Q: What does ML-r2SCAN meta-GGA give for rhombohedral Sc-Ti-Mn compound ScTi$_3$Mn$_8$ in R3m?
A: The cell volume per atom is 15 A^3/atom.

Q: What does ML-r2SCAN+rVV10 give for BaBiSe2F in P-1?
A: The cell volume per atom is 27 A^3/atom.